LiVO(PO₄)·2H₂O [Cmce] was studied in ML-HSE06, where its electronic permittivity equals 2.76.

Within ML-r2SCAN, LuBeAsTe [P3m1] is found to have an energy of formation of -0.98 eV/atom.

Antimony on the tin site (Sb_{Sn}) in Ag₂SnSe₂S [Cmc2₁] (growth conditions giving the lowest defect formation energy) was studied in ML-r²SCAN+rVV10 with HSE06 band edges (remark: further charges may be stable), where its formation energy with Fermi level in mid gap equals 0.52 eV.

Zr₀.₈₆La₀.₁₄O₁.₉₃ glass was studied in ML-r²SCAN with HSE06's shift (remark: a learned potential made the glass; this method failed a lab check), where its estimated Tauc gap equals 5.14 eV.

Within ML-r2SCAN, GeIr2P2 [P4/nmm] is found to have a bulk modulus of 198 GPa.

LaAlO₃/AgSbO₃ on SmScO₃(001) was studied in an ML model of a dielectric-dependent hybrid+SOC (remark: this method failed a lab check), where its hole barrier from the first layer into the second equals -0.61 eV.

The (001) face of KBaScMoO₆ [P4₂/mmc] was studied in ML-r2SCAN, where its ionization energy equals 4.35 eV.

the Zn(0001)/LiCl(110) (rock salt type) interface was studied in ML-r²SCAN+rVV10 (remark: this method failed a lab check), where its work of separation equals 0.35 J/m².

Within ML-r²SCAN+rVV10, Se₁₀H₁₀F₂P₆O₆ [P2₁/c] is found to have an estimated band gap of 2.60 eV.

FeGeHfO₅ [C2/c] was studied in ML-r²SCAN+U, where its shear modulus equals 54 GPa.

a VPd₃/ZnO(0001) Schottky contact was studied in ML-r²SCAN with HSE06 band edges (remark: this method failed a lab check), where its electron barrier equals -0.58 eV.

Within ML-r2SCAN, the (105) face of NbAlB₄ [Immm] is found to have an adsorption energy of O by r2SCAN of -1.92 eV.

Within ML-PBEsol, LiV₃Co₄Sb₄ [I4̄2m] is found to have a shear modulus of 67 GPa.

Within ML-r²SCAN on a learned potential's paths, hydrogen vacancy (V_{H}) diffusion in C₈H₁₀KNO₆S [P1̄] (ion charge: 2, path: the easiest) is found to have a migration barrier of 0.67 eV.

Within ML-r2SCAN, the (110) face of ZrAgAuIn [F4̄3m] is found to have a work function of 4.50 eV.

GeTe₂F₁₂ [Pnnm] was studied in ML-r2SCAN (remark: without LO-TO splitting), where its top optical phonon equals 708 cm-1.

Within an ML model of a dielectric-dependent hybrid+SOC, PbZr0.5Ti0.5O3/BaSnO3 on SrSnO3(001) (remark: this method failed a lab check) is found to have an electron barrier from the first layer into the second of -1.19 eV.

O vacancy in Ag2PtO3 [C2/m] was studied in ML-DD-RSH-CAM (remark: further charges may be stable), where its transition level above valence band (+1/0) equals 0.56 eV.

Sn₅AsSe₄ [Amm2] was studied in ML-r²SCAN+rVV10, where its energy of formation equals -0.34 eV/atom.

Within ML-r²SCAN+rVV10, ThSnNSeBr [Pmmn] (temperature: 300) is found to have a mean lattice thermal conductivity with one isotope of each element at 300 K by the Boltzmann equation in r2SCAN of 3.4 W/(m K).

Ca₃La₄Zr₄O₁₇ [P3̄c1] was studied in ML-PBEsol (remark: without LO-TO splitting), where its top optical phonon equals 707 cm-1.

K4Fe3Si3O12Cl [P-43n] (at 300 K) was studied in ML-r2SCAN, where its isotopically pure lattice thermal conductivity equals 1.59 W/(m K).

β-Mo₂N(001) grown on wurtzite-stannite Cu₂MgSiSe₄(110) was studied in ML-r²SCAN+rVV10 (remark: this method failed a lab check), where its work of separation equals 1.40 J/m².

The (0001) face of Ti₄PbGe₃ [P6₃/mmc] was studied in ML-r²SCAN+rVV10, where its work function equals 4.48 eV.

Within ML-r²SCAN with HSE06's shift, Si₀.₄P₀.₄Li₀.₂O₁.₉ glass (remark: a learned potential made the glass; this method failed a lab check) is found to have an estimated Tauc gap of 7.54 eV.

KTi₃O₇ [Pmmn] was studied in ML-r²SCAN+U, where its energy of formation equals -2.94 eV/atom.

The (111) face of Sr₂HfTcO₆ [Fm3̄m] was studied in ML-r2SCAN, where its ionization energy equals 3.27 eV.

Within ML-r²SCAN and HSE06, Ra₃SiO₅ [I4/mcm] is found to have a static permittivity of 23.1.

Within ML-r²SCAN+rVV10 with HSE06 band edges, P-62m NaO(0001) on P-421m BaSe3(100) is found to have a valence offset (film less substrate) of -0.23 eV.

Ca₇Fe₂Co₃AsO₁₇ [P1̄] was studied in ML-r²SCAN+U, where its mean electron mass equals 4.7 m_e.

Within ML-r2SCAN, the (10-11) surface of Ti5Ga2Mg3 [R-3m] is found to have an adsorption energy of O by r2SCAN of -3.17 eV.

C on O's site in MgSO3 [Pnma] was studied in ML-HSE06 (remark: further charges may be stable), where its transition level above valence band (+1/0) equals 2.31 eV.